Estimated by a model fitted to DFT

wurtzite GaN, Sc_Ga-N_i pair by ML-HSE06 (remark: shallow levels aren't counted) -> E_C − ε(+1/0) 1.51 eV
quartz (SiO2) (space group P3221), As on Si's site next to Sr on Si's site by ML-estimated HSE06 (remark: shallow levels aren't counted) -> -1/-3 thermodynamic level below the CBM 1.61 eV
o-HfO2 (space group Pca21), Be on Hf's site next to Be on Hf's site by ML-HSE06 (remark: shallow levels aren't counted) -> transition level below conduction band (-2/-4) 3.93 eV
HfZrO4 (space group Pc), nearest-neighbour configuration of Ti on the Hf sublattice and Zn substituting for Zr, an ordered alloy by ML-HSE06 (remark: shallow levels aren't counted) -> E_C − ε(-1/-2) 4.34 eV
4H-SiC, In substituting for Si next to an extra, interstitial F atom by estimated HSE06 (remark: shallow levels aren't counted) -> CBM-referenced depth of ε(+1/0) 3.06 eV
BN (space group F-43m), interstitial Li beside a Cu_i interstitial by estimated HSE06 (remark: shallow levels aren't counted) -> transition level below conduction band (+2/0) 2.06 eV